Estimated by a model fitted to DFT

Calculations on P-6m2 TaN(10-10) on P-3m1 Ba5Nb4O15(0001) with ML-predicted r2SCAN+rVV10 (remark: this method failed a lab check: work of separation) yield a work of separation of 0.47 J/m². With ML-predicted r2SCAN+rVV10, we obtain for P4/mmm SrNb4O6(001) on Fm-3m NaH(100) (remark: this method failed a lab check: work of separation) a work of separation of 1.06 J/m².